Predictions of a model fitted to DFT for possibly hypothetical materials (not first-principles results)

formula	space group	functional	remark	result
CaLa$_{2}$Fe$_{4}$Mo$_{6}$Ru$_{2}$	I4mm	ML-r2SCAN meta-GGA	without LO-TO splitting	top zone-centre optical mode 310 cm⁻¹
MnY6Zn3	P-3, no. 147	ML-r2SCAN meta-GGA	-	ħω_p 1.60 eV